Estimated by a model fitted to DFT

formula  method  remark  work of separation [J/m²]
film of hexagonal TaSi2(10-11) on rhombohedral KDyS2(0001)  ML-predicted r2SCAN+rVV10  this method failed a lab check: work of separation  0.38
P-3m1 Sc2C(0001) on I4/mmm VNi3(001)  ML-predicted r2SCAN+rVV10  -  3.75
Ccce AuSn4(001) on P63/mmc Mg(0001)  ML-predicted r2SCAN+rVV10  -  1.21
film of orthorhombic Ag2SeO4(011) on cubic RbAu(100)  ML-predicted r2SCAN+rVV10  -  0.8
film of rhombohedral RbDyO2(10-14) on trigonal SnSe2(0001)  ML-predicted r2SCAN+rVV10  -  0.48
film of cubic LaSe(100) on rhombohedral KSmS2(10-14)  ML-predicted r2SCAN+rVV10  this method failed a lab check: work of separation  1.16
P-6m2 NbN(10-11) on I4/m Nb5Te4(110)  ML-predicted r2SCAN+rVV10  -  1.93
P2/c LuTaO4(010) on C2/m Zn2V2O7(110)  ML-predicted r2SCAN+rVV10  -  1.61
film of cubic ScPd3(100) on tetragonal Ta2B(001)  ML-predicted r2SCAN+rVV10  -  4.84
film of tetragonal CuGaSe2(101) on tetragonal NdSF(001)  ML-predicted r2SCAN+rVV10  -  0.39
film of cubic MgPd(111) on cubic Nb3Sn(111)  ML-predicted r2SCAN+rVV10  -  3.68
film of tetragonal TaRu(110) on hexagonal Mg(0001)  ML-predicted r2SCAN+rVV10  -  2.79
Rh(111) in contact with LaScO3(100) (orthorhombic perovskite structure)  ML-predicted r2SCAN+rVV10  this method failed a lab check: a work of adhesion's change between two substrates  1.64
film of orthorhombic Sb2Se3(100) on rhombohedral NaHoS2(10-14)  ML-predicted r2SCAN+rVV10  -  0.28
film of cubic LiBr(110) on cubic Cu3VSe4(110)  ML-predicted r2SCAN+rVV10  -  0.6
film of hexagonal Ti3AlC2(0001) on hexagonal TaSi2(0001)  ML-predicted r2SCAN+rVV10  -  4.68
film of cubic LaPt2(110) on trigonal Rb2PtC2(10-10)  ML-predicted r2SCAN+rVV10  this method failed a lab check: work of separation  0.79
film of orthorhombic ScAlN2(010) [wurtzite (10-10)] on SiO2(001) (I-42d)  ML-predicted r2SCAN+rVV10  -  2.99
film of orthorhombic ZrSi2(010) on orthorhombic ZrO2(100)  ML-predicted r2SCAN+rVV10  this method failed a lab check: work of separation  2.47
film of cubic ThN(100) on orthorhombic ZrO2(100)  ML-predicted r2SCAN+rVV10  this method failed a lab check: work of separation  2.49
film of cubic GaSb(100) on hexagonal YInO3(10-10)  ML-predicted r2SCAN+rVV10  -  1.25
film of monoclinic HfS3(001) on tetragonal BaTiO3(110)  ML-predicted r2SCAN+rVV10  -  0.33
film of hexagonal Ta2AlC(0001) on cubic Rh(111)  ML-predicted r2SCAN+rVV10  -  6.38
film of tetragonal Ba2Nb5O9(001) on orthorhombic RuSb2(110)  ML-predicted r2SCAN+rVV10  this method failed a lab check: work of separation  1.05